- orthorhombic ScLa₂Te [Cmcm], point defect Va_Sc⁰, Sc-rich conditions: ML-r2SCAN formation energy 1.17 eV
- tetragonal NbZr₂CN₂ [I4/mmm], point defect Va_N⁰, N-rich conditions: ML-r2SCAN formation energy 2.54 eV
- monoclinic PtIr₃La₆ [P2₁/m], point defect Va_Ir⁰, Ir-rich conditions: ML-r2SCAN formation energy 1.76 eV
- rhombohedral LiSbO₂ [R3̄m], point defect Va_O⁰, O-rich conditions: ML-r2SCAN+U formation energy 3.41 eV
- orthorhombic HfSr₂O₄ [Pbam], point defect Va_O⁰, O-rich conditions: ML-r2SCAN formation energy 6.88 eV
- orthorhombic W₃V₂Ti₁₃O₄₀ [Fdd2], point defect Va_O⁰, O-rich conditions: ML-r2SCAN formation energy 2.23 eV
- YPdSi2 [P21/m], neutral Y vacancy, Y-rich: ML-r2SCAN formation energy 4.14 eV
- tetragonal Rb₂TeI₄ [P4/mmm], point defect Va_Te⁰, Te-rich conditions: ML-r2SCAN+rVV10 formation energy 1.00 eV
- Na2HgSnTe2S2 [C2], neutral Na vacancy, Na-rich: ML-r2SCAN+rVV10 formation energy 2.79 eV
- cubic Mo₁₆Ru₇Zr₆ [Fm3̄m], point defect Va_Ru⁰, Ru-rich conditions: ML-r2SCAN formation energy 2.35 eV
- tetragonal PoGeO₄ [I4₁md], point defect Va_Po⁰, Po-rich conditions: ML-r2SCAN formation energy 5.46 eV
- Mo4Co3 [P6/mmm], neutral Mo vacancy, Mo-rich: ML-r2SCAN formation energy 2.20 eV
- orthorhombic CuBaSb₂O₇ [Ama2], point defect Va_Sb⁰, Sb-rich conditions: ML-r2SCAN formation energy 9.04 eV
- tetragonal Mn₃Si [I4/mmm], point defect Va_Si⁰, Si-rich conditions: ML-r2SCAN formation energy 3.22 eV
- tetragonal Ga₂SiTe [I4̄2d], point defect Va_Si⁰, Si-rich conditions: ML-r2SCAN formation energy 2.28 eV
- hexagonal SnRhEr [P6̄2m], point defect Va_Sn⁰, Sn-rich conditions: ML-r2SCAN formation energy 2.64 eV